ML estimates for real and hypothetical materials (not calculations).

According to ML-r²SCAN with HSE06 band edges, interstitial S in La2O2S [P-3m1] (in the growth that favours it most) (remark: further charges may be stable) has a formation energy for EF in the middle of the band gap of 2.41 eV.

At the ML-r²SCAN with HSE06 band edges level, strontium-site sodium in Ba₆SrZrB₆O₁₈ [R3̄] (at the defect's most favorable μ limit) (remark: further charges may be stable) shows a formation energy for EF in the middle of the band gap of -0.38 eV.

According to ML-r²SCAN+rVV10 with HSE06 band edges, hydrogen at an interstitial site in Cd₂TeSe [P4̄m2] (at the defect's most favorable μ limit) (remark: further charges may be stable) has a formation energy for EF in the middle of the band gap of 1.52 eV.

According to ML-r²SCAN with HSE06 band edges, oxygen-site fluorine in Ta₃LaO₉ [C2/m] (at the defect's most favorable μ limit) (remark: further charges may be stable) has a formation energy for EF in the middle of the band gap of -1.90 eV.

At the ML-r²SCAN+rVV10 with HSE06 band edges level, a missing selenium atom in ZrMg₂Se₄ [Cmmm] (at the defect's most favorable μ limit) (remark: further charges may be stable) shows a formation energy for EF in the middle of the band gap of 0.70 eV.

At the ML-r²SCAN with HSE06 band edges level, magnesium-site europium in kesterite-type SnMgCu₂Se₄ (at the defect's most favorable μ limit) (remark: further charges may be stable) shows a formation energy for EF in the middle of the band gap of 1.17 eV.

At the ML-r²SCAN with HSE06 band edges level, interstitial Zn in Lu3ScO6 [R-3] (in the growth that favours it most) (remark: further charges may be stable) shows a formation energy for EF in the middle of the band gap of 2.11 eV.

According to an ML model of the study of a defect (r²SCAN+rVV10, against HSE06's band edges, with one trapped carrier's self-interaction removed), rhodium-site antimony in RhAsS [Pmn2₁] (remark: further charges may be stable) has an E_form (mid-gap Fermi level, growth conditions favoring the defect) of 1.92 eV.

At the ML-r²SCAN+rVV10 with HSE06 band edges level, hydrogen at an interstitial site in FeSi₂P₄ [Cm] (at the defect's most favorable μ limit) (remark: further charges may be stable) shows a formation energy for EF in the middle of the band gap of 1.29 eV.

According to ML-r²SCAN+rVV10 with HSE06 band edges, phosphorus-site oxygen in CaSrP₂ [P6̄2m] (at the defect's most favorable μ limit) (remark: further charges may be stable) has a formation energy for EF in the middle of the band gap of 1.85 eV.

At the ML-r²SCAN with HSE06 band edges level, zirconium-site aluminum in ZrCuNaS₃ [Cmcm] (at the defect's most favorable μ limit) (remark: further charges may be stable) shows a formation energy for EF in the middle of the band gap of 0.87 eV.

According to ML-r²SCAN with HSE06 band edges, a missing tantalum atom in Ta₃FeBi₂O₁₂ [Pc] (at the defect's most favorable μ limit) (remark: further charges may be stable) has a formation energy for EF in the middle of the band gap of 3.98 eV.

According to ML-r²SCAN with HSE06 band edges, phosphorus-site silicon in AsSeP₃ [C2] (at the defect's most favorable μ limit) (remark: further charges may be stable) has a formation energy for EF in the middle of the band gap of 1.29 eV.

At the ML model of the study of a defect (r²SCAN+rVV10, against HSE06's band edges) level, aluminum at an interstitial site in In₂AsP [P4̄m2] (remark: further charges may be stable) shows an E_form (mid-gap Fermi level, growth conditions favoring the defect) of 2.22 eV.

According to ML-r²SCAN with HSE06 band edges, hydrogen at an interstitial site in monoclinic BaSi₂O₅ (at the defect's most favorable μ limit) (remark: further charges may be stable) has a formation energy for EF in the middle of the band gap of 0.93 eV.

According to ML-r²SCAN with HSE06 band edges, antisite scandium on the aluminum sublattice in Al₃ScN₄ [Amm2] (at the defect's most favorable μ limit) (remark: further charges may be stable) has a formation energy for EF in the middle of the band gap of 0.60 eV.

According to ML-r²SCAN+rVV10 with HSE06 band edges, a sulfur interstitial in Cd₃Sr₆Ba₃Te₄S₈ [P1̄] (at the defect's most favorable μ limit) (remark: further charges may be stable) has a formation energy for EF in the middle of the band gap of 1.12 eV.

According to an ML model of the study of a defect (r²SCAN, against HSE06's band edges), Y on Ba's site in CuBaZnAlSe4 [I-4] (remark: further charges may be stable) has an E_form (mid-gap Fermi level, growth conditions favoring the defect) of 1.45 eV.

At the ML-r²SCAN with HSE06 band edges level, copper-site magnesium in AlCu₂BSe₄ [I4̄] (at the defect's most favorable μ limit) (remark: further charges may be stable) shows a formation energy for EF in the middle of the band gap of 1.63 eV.

According to ML-r²SCAN with HSE06 band edges, Cu on Al's site in Al2CO5 [Pnma] (in the growth that favours it most) (remark: further charges may be stable) has a formation energy for EF in the middle of the band gap of 0.58 eV.

According to ML-r²SCAN+rVV10 with HSE06 band edges, Li on Cd's site in MgBeCd8Te10 [R3m] (in the growth that favours it most) (remark: further charges may be stable) has a formation energy for EF in the middle of the band gap of 0.05 eV.

At the ML-r²SCAN with HSE06 band edges level, oxygen-site antimony in Zr₂La₂O₇ [C2/m] (at the defect's most favorable μ limit) (remark: further charges may be stable) shows a formation energy for EF in the middle of the band gap of 2.38 eV.

At the ML-r²SCAN with HSE06 band edges level, calcium-site scandium in CaF₂ [P4/nmm] (at the defect's most favorable μ limit) (remark: further charges may be stable) shows a formation energy for EF in the middle of the band gap of -2.09 eV.

At the ML-r²SCAN+rVV10 with HSE06 band edges level, a missing arsenic atom in GaAlAs₂ [P4̄m2] (at the defect's most favorable μ limit) (remark: further charges may be stable) shows a formation energy for EF in the middle of the band gap of 3.06 eV.